Surrogate-model predictions

| compound | functional | work of separation [J m⁻²] |
|---|---|---|
| CuS₂(100)/ZrS(001) interface | surrogate r2SCAN+rVV10 | 0.81 |